Estimated by a model fitted to DFT

compound & space group & case & theory & result \\
\hline
monoclinic HfO2 & P21/c & Li at an interstitial site and the Na_i defect side by side & ML-HSE06 & binding energy of the pair in charge state +2 -0.07 eV \\
wurtzite ZnO & P63mc & chlorine interstitial beside gallium replacing a zinc atom & ML-estimated HSE06 & binding energy of the +2 complex -0.65 eV \\
zinc-blende GaP & - & B on Ga's site next to C on P's site & ML-estimated HSE06 & binding energy (attraction positive) for B_Ga(0) + C_P(-1) → B_Ga–C_P(-1) -0.19 eV \\
bixbyite In2O3 & - & S at an O site paired with a W_In substitution & ML-HSE06 & binding energy of the neutral pair -0.03 eV \\
4H-SiC & - & Sc_Si-Be_i complex & ML-HSE06 & binding energy (positive if they attract) (Sc_Si(-1) + Be_i(+2) → Sc_Si–Be_i(+1)) 1.96 eV \\
diamond cubic Si & #227 & interstitial carbon adjacent to interstitial vanadium & ML-predicted HSE06 & pairing energy (energy released on pairing) for C$_{\mathrm{i}}^{-}$ + vanadium$_{\mathrm{i}}^{0}$ → (C$_{\mathrm{i}}$–vanadium$_{\mathrm{i}}$)$^{-}$ 2.24 eV \\
rhombohedral LaAlO3 & - & Nb_Al-Nb_Al pair & estimated HSE06 & neutral-state association energy 0.5 eV \\
alpha-quartz SiO2 & P3221 & nearest-neighbor pair of a lithium interstitial and a potassium atom at an interstitial site & ML-HSE06 & binding energy (Fermi level at the conduction band's bottom) 0.05 eV \\
zinc-blende InP & - & nearest-neighbor pair of Zr substituting for In and a Si_In substitution & ML-HSE06 & reaction energy gain for Si_In(+1) + Zr_In(+1) → Si_In–Zr_In(+2) -0.28 eV \\
bixbyite Sc2O3 & - & first-neighbour pair formed by an extra Co atom between lattice sites and Ge occupying one Sc site & ML-HSE06 & binding energy for E_F pinned at the conduction band's bottom 0.94 eV \\
wurtzite GaN & P63mc & complex of aluminum substituting for gallium and chlorine on the nitrogen site & surrogate HSE06 & binding energy (positive if they attract) (Fermi level at mid-gap) 0 eV \\
cubic GaSb & - & Ga on Sb's site next to Hf on Ga's site & ML-HSE06 & fixed-charge binding energy for Ga_Sb(-1) + Hf_Ga(+1) → Ga_Sb–Hf_Ga(0) 0.59 eV \\
zinc-blende CdTe & - & interstitial Be and one H atom in an interstitial position side by side & ML-predicted HSE06 & binding energy (positive if they attract) (Be_i(+2) + H_i(+1) → Be_i–H_i(+3)) -0.51 eV \\
germanium & - & Zn_Ge-Zn_Ge complex & ML-estimated HSE06 & binding energy when E_F lies at mid-gap -1.01 eV \\
cubic GaAs & - & nearest-neighbour pair of Ga substituting for As and one La atom in place of a host Ga atom & ML-estimated HSE06 & equilibrium binding energy at the conduction band's bottom 0.02 eV \\
rutile SnO2 & P42/mnm & nearest-neighbor pair of an oxygen vacancy and an As_O substitution & ML-estimated HSE06 & complex binding energy, As_O(+5) + v_O(+2) → As_O–v_O(+7) -2.23 eV \\
InGaZnO4 & P2/m & Al_In-Ti_Zn complex, an ordered alloy & ML-HSE06 & energy lowering upon pairing, Al_In(0) + Ti_Zn(+2) → Al_In–Ti_Zn(+2) 0.07 eV \\
zinc-blende AlAs & - & vacancy on the As sublattice immediately neighbouring one Sb atom in place of a host Al atom & surrogate HSE06 & energy released by the reaction Sb_Al(0) + v_As(+1) → Sb_Al–v_As(+1) 1.97 eV \\
rutile TiO2 & P42/mnm & first-neighbour pair formed by the Cl-on-O substitution and F substituting for O & ML-HSE06 & binding energy (positive if they attract) (Cl_O(+3) + F_O(+1) → Cl_O–F_O(+4)) -0.04 eV \\
SiGe, ordered as zinc blende (the real alloy is random) & - & N_Si-O_Si complex & ML-predicted HSE06 & association energy for N_Si(-1) + O_Si(0) → N_Si–O_Si(-1) 0.74 eV \\
rutile GeO2 & - & F on O's site next to interstitial Li & ML-HSE06 & energy lowering upon pairing, F_O(+1) + Li_i(+1) + 2 e⁻ → F_O–Li_i(0) -0.14 eV \\
wurtzite AlN & P63mc & nearest-neighbour pair of a single Sc atom replacing Al and one C atom in an interstitial position & ML-HSE06 & binding energy for E_F pinned at the valence band's top 0.17 eV \\
monoclinic ZrO2 & - & As on Zr's site next to Mg on Zr's site & estimated HSE06 & binding energy of the complex formed via As_Zr(+1) + Mg_Zr(-2) → As_Zr–Mg_Zr(-1) 0.72 eV \\
beta-Ga2O3 & C2/m & Mo on the Ga site beside a C_O substitution & ML-estimated HSE06 & pair binding energy at total charge +4 -0.59 eV \\